ML estimates for materials that may not exist

P4/mbm KAlF$_{4}$(001)/P6$_{3}$mc AlN(11-20) junction by ML-r2SCAN+rVV10 with HSE06 band edges -> VBO (KAlF$_{4}$ relative to AlN) -1.60 eV
amorphous Si–Ti–O–N (28.6 at.% Si, 8.1 at.% Ti, 43 at.% O and 20.3 at.% N) by an ML model of a learned potential -> mass density (ρ) 2.79 g cm⁻³
two-layer PbS$_{2}$ slab by ML-r2SCAN+rVV10 (remark: this method failed a lab check) -> energy per unit area required to separate the layers 0.324 J/m2
BaAu4Zn6 in P-6m2, (10-10) surface by ML-DFT-r2SCAN -> work function Φ 3.33 eV
β-Al1.25In0.5Ga0.25O3/β-Ga1.5Y0.5O3 on β-Ga2O3(010) by an ML model of a dielectric-dependent hybrid+SOC (remark: this method failed a lab check) -> CBO (β-Ga$_{1.5}$Y$_{0.5}$O$_{3}$ relative to β-Al$_{1.25}$In$_{0.5}$Ga$_{0.25}$O$_{3}$) 0.09 eV
HfNb$_{2}$Si$_{2}$ in P4/mbm by ML-DFT-r2SCAN -> electron-phonon resistivity at 300 K 25.2 μΩ·cm
interface between Be$_{0.9}$Hf$_{0.1}$O$_{1.1}$ and Ge by ML-r2SCAN with hybrid band edges (remark: a learned potential made the glass; this method failed a lab check) -> conduction band offset (CBO, barrier for electrons) 3.78 eV
Fm-3m Cu(111) on a P6$_{3}$/mmc K$_{3}$Sb(0001) substrate by ML-r2SCAN+rVV10 with HSE06 band edges (remark: this method failed a lab check) -> electron barrier height -0.03 eV
orthorhombic WO$_{3}$ in Pbcn, Ag interstitial ($\mathrm{Ag_{i}}$) by ML-r2SCAN with HSE06 band edges (remark: further charges may be stable) -> trap level E$_{t}$ − E$_{v}$ (1+/0) 2.88 eV
CdZnTe$_{2}$ (113) surface in P-4m2, from the bulk band edges by ML-r2SCAN+rVV10 -> ionization potential (IP) 5.41 eV
Pm$_{2}$Ag in P4/mmm by ML-r2SCAN, quasi-harmonic to first order -> mean linear thermal expansion coefficient at room temperature from r2SCAN 11.3 10⁻⁶/K
Ta(110)/BaWO$_{4}$(001) (scheelite type) stack by ML-r2SCAN+rVV10 with HSE06 band edges -> electron barrier height 1.53 eV
Mg$_{7}$Ca$_{5}$Mo$_{4}$N$_{16}$ in Pm-3m, neutral N vacancy ($\mathrm{V_{N}}$), N-rich by ML-DFT-r2SCAN -> ΔE$_{f}$ 2.08 eV
Y$_{4}$Cu$_{2}$O$_{9}$ in Fdd2 by ML-r2SCAN+U -> conduction-band effective mass 2.40 m0
Mg in the Ta matrix (T = 600 K) by ML-DFT-r2SCAN -> free energy of grain boundary segregation -0.64 eV
Fe7Se9 in R3c by ML-r2SCAN+U -> bulk modulus B$_{0}$ 36.8 GPa
La$_{6}$MoO$_{12}$ in R-3 by ML-r2SCAN, quasi-harmonic to first order -> mean linear thermal expansion coefficient at room temperature from r2SCAN 9.7 10⁻⁶/K
LiCd$_{2}$GaO$_{4}$ (103) surface in P4/nmm by ML-DFT-r2SCAN -> ionization potential (IP) 5.51 eV
amorphous ZrSiBH (atomic ratio Zr:Si:B:H = 51:34:7:8, density 2.698 g/cm³) by ML-r2SCAN+rVV10 (remark: a learned potential made the glass) -> energy of formation ΔE$_{f}$ -0.36 eV atom⁻¹
Cs10Tc3Ge3I6Br22 in P4212 by ML-r2SCAN+rVV10 and HSE06 -> electronic dielectric constant 3.90
Ca$_{6}$Zn$_{3}$F$_{14}$ in P3 by ML-DFT-r2SCAN -> conduction-band effective mass 0.95 m0
TlAlS2 in Pnma, (001) surface by ML-DFT-r2SCAN -> ionization potential (IP) 5.41 eV
two-layer VO$_{2}$ slab by ML-r2SCAN+rVV10 (remark: this method failed a lab check) -> energy per unit area required to separate the layers 0.476 J/m2
ZnRh$_{2}$O$_{4}$ in Fd-3m by ML-r2SCAN+U -> predicted band-gap energy 1.58 eV